Estimates, from a fitted model

Table. ML-estimated characteristic Debye temperature [kelvins].
LuAu0.9079Cu0.0281Ge2 = 233
Mn1 Rh3 [R-3m] = 431
Ba2Sn = 144
NdFe3.6Ni0.4P12 = 638
BaTaSe2 = 200
Ni2 Pb1 Yb1 = 189
Fe0.72Ni0.28 = 403
Co2 Sn5 = 299